Q: What does ML-r2SCAN+rVV10 give for the Cu(111)–ZrSe$_3$ monolayer interface?
A: The unrelaxed separation energy per unit area is 1.52 J m⁻².

Q: What does ML-r2SCAN+rVV10 give for the Ni(100)–PtSe$_2$ monolayer interface?
A: The unrelaxed separation energy per unit area is 1.83 J m⁻².

Q: What does ML-r2SCAN+rVV10 give for the RhTe$_2$–GaTe monolayer interface?
A: The unrelaxed separation energy per unit area is 0.28 J m⁻².

Task: estimate the ML-r2SCAN+rVV10 result for the ZrN(100)–α-In$_2$Se$_3$ monolayer (octahedral In down) interface.
Answer: unrelaxed separation energy per unit area 2.04 J m⁻²

Task: estimate the ML-r2SCAN+rVV10 result for the Cd(10$\bar{1}$0)–Bi$_2$Se$_3$ monolayer interface.
Answer: unrelaxed separation energy per unit area 0.45 J m⁻²

Task: estimate the ML-r2SCAN+rVV10 result for the Cu(100)–SnS$_2$ monolayer interface.
Answer: unrelaxed separation energy per unit area 3.89 J m⁻²

Q: What does ML-r2SCAN+rVV10 give for monolayer ZrSe2 on Cu(110)?
A: The unrelaxed separation energy per unit area is 1.13 J m⁻².

Task: estimate the ML-r2SCAN+rVV10 result for the TiC(100)–GeSe monolayer interface.
Answer: unrelaxed separation energy per unit area 0.90 J m⁻²

Task: estimate the ML-r2SCAN+rVV10 result for the Ti$_3$C$_2$Cl$_2$–MoTe$_2$ monolayer interface.
Answer: unrelaxed separation energy per unit area 0.26 J m⁻²

Task: estimate the ML-r2SCAN+rVV10 result for monolayer InSe on RuO2(110).
Answer: unrelaxed separation energy per unit area 0.35 J m⁻²

Q: What does ML-r2SCAN+rVV10 give for the In(001)–GeSe monolayer interface?
A: The unrelaxed separation energy per unit area is 0.51 J m⁻².

Task: estimate the ML-r2SCAN+rVV10 result for the Pt(100)–MoSi$_2$N$_4$ monolayer interface.
Answer: unrelaxed separation energy per unit area 0.58 J m⁻²

Q: What does ML-r2SCAN+rVV10 give for the Ru(0001)–HfS$_2$ monolayer interface?
A: The unrelaxed separation energy per unit area is 1.62 J m⁻².

Task: estimate the ML-r2SCAN+rVV10 result for monolayer GaTe on TiC(100).
Answer: unrelaxed separation energy per unit area 0.36 J m⁻²

Task: estimate the ML-r2SCAN+rVV10 result for monolayer α-In2Se3 (octahedral In down) on Rh(110).
Answer: unrelaxed separation energy per unit area 2.68 J m⁻²

Task: estimate the ML-r2SCAN+rVV10 result for the Cd(0001)–h-BN monolayer interface.
Answer: unrelaxed separation energy per unit area 0.32 J m⁻²